Neural-network predictions for real and hypothetical materials:

Calculations on the ScNiSb (110) [F-43m]/AlSb (110) [F-43m] interface with ML-r2SCAN+rVV10 with HSE06 band edges yield a valence band discontinuity ΔE_v (positive if higher in the film) of 0.9 eV. With ML-DD-RSH-CAM, we obtain for the V_O defect in Ca3Al2Ge3O12 garnet (remark: further charges may be stable) a (0/−1) thermodynamic transition level above the valence band edge of 7.3 eV. With ML-r2SCAN with HSE06's shift, we obtain for glassy 52.9SiO2-41.3ZrO2-5.8P2O5 (mol%) (remark: a learned potential made the glass; this method failed a lab check) a predicted E_Tauc of 5.8 eV. Calculations on YZr2Ni4OsRuAu2 in P3m1, no. 156 with ML-r2SCAN yield a predicted band gap of 0.0 eV. Calculations on Fr2MgBr4 in I4/mmm with ML-r2SCAN+rVV10 yield a bulk modulus B of 19 GPa. With ML-r2SCAN+rVV10, we obtain for amorphous Hf56La21Zr12Al11 oxide (remark: a learned potential made the glass) an E-modulus of 126 GPa. With ML-HSE06, we obtain for La3BeInS7 in P63, no. 173 a predicted band gap of 2.9 eV. With ML-r2SCAN, we obtain for NbIr6ZrB in F-43m, no. 216 a bulk modulus B of 311 GPa. Calculations on SrMgSi2 in P4/mmm, no. 123 with ML-r2SCAN yield a resistivity ρ at 300 K of 29 micro-ohm cm. With ML-r2SCAN+rVV10, we obtain for amorphous Ta71Te16S13 (remark: a learned potential made the glass) an E-modulus of 110 GPa. With ML-r2SCAN, we obtain for glassy Ti0.54Ge0.35Ta0.11O1.469N0.391 (remark: a learned potential made the glass) a predicted bandgap with tail states of 2.3 eV. With ML-r2SCAN, we obtain for Sr2La3Zn30Pt20 in P31, no. 144 an E_form of -0.6 eV atom⁻¹.